Surrogate-model predictions

Cr migration by the interstitial mechanism in HfZrO4 (Pc) (ordered ferroelectric, charge +3) was studied in ML-HSE06, where its long-range migration barrier equals 2.7 eV.

Within ML-r2SCAN, Ca migration by the interstitial mechanism in Y3Al5O12 (Ia-3d) (garnet, charge +2) is found to have a migration barrier of 0.85 eV.

Sc migration by the interstitial mechanism in InP (F-43m) (zinc-blende, charge +1) was studied in ML-predicted HSE06, where its long-range migration barrier equals 1.25 eV.

Substitutional Mg on the Si sublattice diffusing with a Si vacancy in charge state -3 in 4H-SiC was studied in surrogate r2SCAN, where its migration barrier equals 3.5 eV.

Within ML-predicted HSE06, C on interstitial sites, q = 0 in Si3N4 (β-phase) is found to have an activation energy for migration of 1.17 eV.

Within surrogate HSE06, diffusing B interstitials carrying total charge -1 in InGaZnO4 (P2/m) (ordered crystalline) is found to have a migration energy of 1.66 eV.

Diffusing Mn interstitials in charge state +1 in HfO2 (Pca21) (polar orthorhombic) was studied in ML-HSE06, where its migration energy equals 2.41 eV.

Br in interstitial configuration, q = -1 in CdTe (F-43m) (zinc-blende) was studied in estimated HSE06, where its energy barrier for diffusion (excluding formation) equals 0.84 eV.

Br atom at an interstitial site [+1] in ZnTe (zinc-blende) was studied in ML-r2SCAN, where its diffusion barrier equals 0.64 eV.

Ar(i) with charge -2 in Y2O3 (bixbyite) was studied in ML-estimated HSE06, where its kinetic barrier to long-range diffusion equals 1.69 eV.

Within estimated r2SCAN, interstitial Pd diffusion in ZnS (F-43m) (zinc-blende, charge +3) is found to have a long-range migration barrier of 0.83 eV.

Within ML-predicted DFT (r2SCAN), vanadium migration by the interstitial mechanism in MoS2 (P63/mmc) (bulk 2H, charge +2) is found to have a migration barrier of 1.41 eV.